Learned estimates of DFT results for known or invented materials (not calculations):

ML-r2SCAN+rVV10 run on KMgF₃(100) (Pm3̄m)/AlF₃(011̄2) (R3̄c) interface finished: interface dipole barrier = -1.90 eV
ML-r2SCAN+rVV10 run on BaWO₄(001) (I4₁/a)/BaO₂(001) (I4/mmm) interface, fit 2 finished: interface dipole barrier = 0.29 eV
ML-r2SCAN+rVV10 run on PbTiO₃(100) (Pm3̄m)/Ag₂GeS₃(110) (Cmc2₁) interface finished: interface dipole barrier = -1.08 eV
ML-r2SCAN+rVV10 run on Ni₃Se₂(011̄2) (R32)/CuInSe₂(110) (I4̄2d) interface finished: interface dipole barrier = -0.11 eV